All results below come from a machine-learned surrogate that estimates what the named method would give; none is a calculation or measurement. Some random noise has been added.

If ML-HSE06 is used for Li on the W sublattice in the first coordination shell of the Ru interstitial in bulk 2H-WSe2, the resulting pair binding energy (neutral charge states, negative if unbound) is 3.65 eV.
When one vanadium atom in an interstitial position at the plane of contact between Tl and Ge(111) (remark: an idealized interface) is treated with ML-r2SCAN, the interfacial segregation energy (energy at the preferred interface site, taking the semiconductor interior as zero) is about -1.5 eV.
We report the ML-r2SCAN relaxed work of separation for Ni(001)/zinc blende-type SiC(110) with an amount of F equivalent to 3/4 ML between film and substrate (remark: not checked against measurements) as about 0.0 J/m².
Turning to the Rh(111)/O-ended delafossite-type PdCoO2(0001) junction incorporating 1.0e15 atoms/cm² of S (remark: this method has passed no lab check, and failed one on pairs that react), the ML-r2SCAN+rVV10 relaxed separation work (lower of the values for leaving the impurity on the film or on the substrate) amounts to 0.4 J/m2.
We consider Ni occupying one Si site and Se on the Si sublattice on neighbouring sites in SiGe, ordered as zinc blende (the real alloy is random) (remark: all defects neutral), for which the ML-HSE06 pair binding energy is 1.3 eV.
If you need the pair binding strength (energy by which the neutral pair lies below its separate neutral constituents) for an extra B atom between lattice sites adjacent to an interstitial Cl atom in AlN (P63mc), ML-HSE06 gives 4.39 eV.
Estimated pair binding strength (energy by which the neutral pair lies below its separate neutral constituents) for a complex of Cu substituting for Si and a substitutional Mn atom at nearest-neighbour separation in silicon (ML-HSE06): 0.7 eV.
The entry for a complex of the C_i defect and Hf on the Al sublattice at nearest-neighbour separation in Al2O3 (R-3c) records the ML-HSE06 neutral complex binding energy as about 4.4 eV.
Property: neutral complex binding energy; system: a defect pair in SiGe with Mn substituting for Ge next to one S atom in place of a host Ge atom; ML-HSE06 value: about 1.7 eV.
For the binding energy (energy released when two neutral defects form a neutral pair) for a defect pair in ZrSiO4 with substitutional Mg on the Zr site next to the O vacancy, the ML-HSE06 value is 6.06 eV.
For the relaxed separation energy per unit area of Ir(111) on wurtzite-type GaN(10-10) with 5.1 atoms of O per square nanometre where the two meet (remark: this method failed its lab check), ML-r2SCAN+rVV10 yields 1.3 J/m2.
